{"formula": "La3InO6", "sg": "P21/c", "case": "(011) surface, from the bulk band edges", "xc": "ML-r2SCAN", "ionization potential (IP) [eV]": 4.79}
{"formula": "MoV2W4 (-131) surface", "sg": "P1, #1", "xc": "ML-r2SCAN", "E_vac − EF [eV]": 4.60}
{"formula": "(ZrO2)0.693(K2O)0.307 glass", "xc": "ML-r²SCAN+rVV10", "remark": "a learned potential made the glass", "density [g/cm3]": 4.20}
{"formula": "(SiO2)0.773(La2O3)0.19(Sc2O3)0.037 glass", "xc": "ML-HSE06", "remark": "a learned potential made the glass", "predicted bandgap with tail states [eV]": 5.80}